Estimated by a model fitted to DFT

Hf0.5Zr0.5O2 in hafnia's polar orthorhombic form, with Hf and Zr in alternate (001) planes, Ca at a Hf site paired with an O_i interstitial / ML-estimated HSE06 (remark: shallow levels aren't counted) / position of the +2/0 level above the VBM: 0.87 eV
diamond, N_C-Cl_i pair / ML-estimated HSE06 / binding energy, neutral complex from neutral partners: 3.5 eV
HfO2, Mn interstitial, q = +2, polar orthorhombic / surrogate r2SCAN / long-range migration barrier: 2.64 eV
GaN (P63mc), Re_Ga with a neighbouring V_Ga [-4], wurtzite / ML-predicted r2SCAN / activation energy for migration: 2.35 eV
alpha-quartz SiO2, nearest-neighbor pair of interstitial F and Ca on the Si site / ML-estimated HSE06 / fixed-charge binding energy for Ca_Si(0) + F_i(-1) → Ca_Si–F_i(-1): 1.8 eV
B1 MgO, substitutional Sr on the Mg sublattice next to a Li_i interstitial / estimated HSE06 / binding energy with the Fermi level at the valence band's top: -0.2 eV
zinc-blende GaP, Ta_Ga substitutional defect directly beside Si occupying one Ga site / ML-predicted HSE06 / binding energy for all-neutral constituents: 0.44 eV
α-Al2O3, interstitial Ta carrying total charge 0 / estimated r2SCAN / migration barrier: 2.18 eV
ZB InP, single Cd atom replacing In directly beside Ga on the P sublattice / surrogate HSE06 (remark: shallow levels aren't counted) / transition level below conduction band (-1/-2): 0.09 eV
zinc-blende ZnS, K-on-Zn substitution as a nearest neighbour of an extra Cu atom between lattice sites / surrogate HSE06 / binding energy for E_F pinned at the valence band's top: 0.8 eV
monoclinic Ga2O3, Sc-on-Ga substitution and Zn on the Ga sublattice side by side / ML-predicted HSE06 / fixed-charge binding energy (q = -1): 0.06 eV
argutite (GeO2), substitutional F on the O site next to Cl on the O sublattice / ML-predicted HSE06 (remark: shallow levels aren't counted) / distance of the +2/0 level below the conduction band: 0.09 eV